# Machine-learning estimates for possibly hypothetical materials

Na5Ca2Cd3F15 in C2 / ML-r2SCAN+U and HSE06 / total infrared intensity 4734 km/mol
triclinic Na6W2Mo4O21 in P-1 / ML-r2SCAN / density ρ 4.36 g/cm3
tetragonal MgCa2ZnSe4 in I-4, at a temperature of 300 K / ML-r2SCAN+rVV10 / phonon frequency below which 50% of the heat is carried 39.0 cm-1
tetragonal FeGa2 in I4/mmm / ML-r2SCAN / interband imaginary permittivity ε″ at 3 eV 26.0
Co2NiS4 in Fd-3m / ML-r2SCAN / vib. free energy (1000 K) -264 meV atom⁻¹
Mn4N5 in I4/m / ML-r2SCAN / single-crystal elastic constant C44 105.0 GPa
rhombohedral SrNb2O3(AsO4)2 in R-3m / ML-r2SCAN / electron effective mass me* along the c direction 5.7 m0
monoclinic Mn3S2Cl2 in C2/m / ML-r2SCAN+rVV10 / electron DOS mass mde 2.61 m0
tetragonal Hf3Te2(001) deposited on tetragonal SnO2(100) / ML-r2SCAN+rVV10 / interface dipole Δ -1.89 eV
orthorhombic Dy5Y3CrIn6Ir3 in Immm / ML-r2SCAN / interband imaginary permittivity ε″ at 5 eV 7.69
orthorhombic CaSrZnP2 in Cmc21 / ML-r2SCAN+rVV10 / estimated dE_g/d ln V 1.96 eV
tetragonal YMgCdGeN in P4/mmm / ML-r2SCAN / Debye temperature θD 416 K